# A fitted model's guesses for real and hypothetical materials (not calculations)

At the ML-r2SCAN and HSE06 level, InEr3Nd4Ge2S14 in P21 shows a piezoelectric voltage constant g33 maximized over crystal orientation of 87 mV m/N.
At the ML-r2SCAN meta-GGA level, Sc2MgSiO6 in R3 shows a piezoelectric voltage constant g33 maximized over crystal orientation of 30 mV m/N.
According to ML-r2SCAN+U and HSE06, VZrSi2O7 in C2 has a piezoelectric voltage constant g33 maximized over crystal orientation of 24 mV m/N.
According to ML-r2SCAN and HSE06, As2GeS4 in P21 has a piezoelectric voltage constant g33 maximized over crystal orientation of 125 mV m/N.
At the ML-r2SCAN and HSE06 level, PtFeDy3S7 in P63 shows a piezoelectric voltage constant g33 maximized over crystal orientation of 70 mV m/N.
At the ML-r2SCAN and HSE06 level, SnTi2PbO6 in R3m shows a piezoelectric voltage constant g33 maximized over crystal orientation of 162 mV m/N.
At the ML-r2SCAN+U and HSE06 level, Ca4Mn3O3(BO3)3(CO3) in P63 shows a piezoelectric voltage constant g33 maximized over crystal orientation of 14 mV m/N.
According to ML-r2SCAN meta-GGA, C2AsP in P-4m2 has a piezoelectric voltage constant g33 maximized over crystal orientation of 10 mV m/N.
According to ML-r2SCAN and HSE06, GaVBa3S7 in P63 has a piezoelectric voltage constant g33 maximized over crystal orientation of 132 mV m/N.
At the ML-r2SCAN+U and HSE06 level, MoCrLaPbO6 in Pc shows a piezoelectric voltage constant g33 maximized over crystal orientation of 8 mV m/N.
According to ML-r2SCAN meta-GGA, Sr2SnOF6 in Cc has a piezoelectric voltage constant g33 maximized over crystal orientation of 48 mV m/N.